A fitted model's guesses for real and hypothetical materials (not first-principles results).

Crystal & Theory & Remark & Effective work function (EWF) [eV] \\
\hline
crystalline Si on amorphous Al2O3 & ML-DFT-r2SCAN & a learned potential made the glass; this method failed a lab check & 3.9 \\
film of crystalline Mo$_{3}$ZrC$_{4}$ on amorphous zirconia & ML-DFT-r2SCAN & a learned potential made the glass; this method failed a lab check & 4.1 \\
film of Au$_{3}$Lu on amorphous zirconia, with 4.5 interfacial O atoms per nm² & ML-DFT-r2SCAN & a learned potential made the glass; this method failed a lab check & 4.6 \\
film of largely disordered AlHf on amorphous hafnium silicate, with 2 interfacial O atoms per nm² & ML-DFT-r2SCAN & a learned potential made the glass; this method failed a lab check & 3.9 \\